{"formula": "Sr3As4O12Cl2", "sg": "P-3, No. 147", "case": "(0001) surface", "xc": "ML-r²SCAN+rVV10", "ionization potential [eV]": 8.26}
{"formula": "Ta2(SeO4)(TeO3)2", "sg": "C2/c", "xc": "ML-HSE", "high-frequency dielectric constant ε_∞": 4.24}
{"formula": "Li4Cd3Si3Ag2S12", "sg": "Pna2_1, No. 33", "xc": "ML-r²SCAN", "hole effective mass m_p* [m_e]": 2.77}
{"formula": "Li3LuAs2", "sg": "P-3m1, No. 164", "xc": "ML-r²SCANh", "ΔE_f [eV/atom]": -1.18}
{"formula": "Zn4Ga2Os3O12", "sg": "Pbca, No. 61", "case": "Ni-for-Zn substitution", "xc": "ML-HSE", "remark": "further charges may be stable", "transition level ε(-/0) measured from the VBM [eV]": 1.66}
{"formula": "SrGa2N2", "sg": "P2221", "case": "at 300 K", "xc": "ML-r²SCAN", "lattice thermal conductivity κ_pure of isotopically pure material [W m-1 K-1]": 7.3}
{"formula": "Hf0.8P0.2O2.1/GaN heterojunction", "xc": "ML-r²SCAN with hybrid band edges", "remark": "a learned potential made the glass; this method failed a lab check", "conduction band discontinuity (barrier for electrons) [eV]": 2.48}
{"formula": "amorphous P₀.₇₁Ca₀.₂₁Ge₀.₀₈O₂.₁₄₅", "xc": "ML-r²SCAN", "remark": "a learned potential made the glass", "static relative permittivity": 6.06}
{"formula": "glassy Si0.54Ta0.27La0.19O2.04", "xc": "an ML model of a learned potential", "mass density [g cm⁻³]": 4.48}
{"formula": "Nb2BAs", "sg": "P63/mmc", "case": "(30-31) surface", "xc": "ML-r²SCAN+rVV10", "surface energy σ [J m-2]": 2.75}
{"formula": "two-layer ReTeS", "xc": "ML-r²SCAN+rVV10", "remark": "this method failed a lab check", "work of separation [J m-2]": 0.334}
{"formula": "Hf6MoPt", "sg": "I4/mmm, No. 139", "case": "(001) surface", "xc": "ML-r²SCAN", "surface energy σ [J m-2]": 1.88}
{"formula": "Zn15Sb7Te22Ir7Pd", "sg": "P2_1/c, No. 14", "case": "Ir_Sb + Sb_Ir antisite pair, charge: 0", "xc": "ML-r²SCAN", "swap energy ΔE_swap for two nearby atoms [eV]": 3.07}
{"formula": "glassy Te0.5Ge0.28Se0.22", "xc": "ML-r²SCAN+rVV10", "remark": "a learned potential made the glass", "mass density [g cm⁻³]": 5.05}
{"formula": "CuYTe", "sg": "Pmn21", "xc": "ML-GGA-PBEsol", "room-temperature resistivity [micro-ohm cm]": 65}
{"formula": "ML GaSe/Td-WTe2", "xc": "ML-r²SCAN+rVV10 with HSE06 band edges", "remark": "this method failed a lab check", "Φ_Bn [eV]": 1.26}